| Compound | Space group | Functional | Mean electron effective mass [electron masses] |
|---|---|---|---|
| C22H16F6O2Se2 | P-1, no. 2 | ML-r2SCAN+rVV10 | 5 |
| RaRh2(SeO3)4 | P2/m | ML-DFT (r2SCAN) | 1.7 |
| Tl2MgBr2F2 | P-1, no. 2 | ML-r2SCAN+rVV10 | 0.5 |
| SnMnPo2 | Pnma, no. 62 | ML-r2SCAN+rVV10 | 0.5 |
| Ba2CaZn16Cu2S3O18 | P21/c | ML-DFT (r2SCAN) | 6 |
| PdZrTe2 | P3m1 | ML-r2SCAN+rVV10 | 0.9 |
| Rb4PbNp3O12 | Im-3m | ML-DFT (r2SCAN) | 3 |
| Ca2SnSe4 | Pbam, no. 55 | ML-r2SCAN+rVV10 | 0.27 |
| C3Rb3F3N4 | P21, no. 4 | ML-r2SCAN+rVV10 | 1.5 |
| KScPuF6 | P-31c, no. 163 | ML-r2SCAN+rVV10 | 7 |
| Li2ReBr6 | R-3, no. 148 | ML-r2SCAN+rVV10 | 4 |
| LiYP2O6 | Cc | ML-r2SCAN+rVV10 | 1.6 |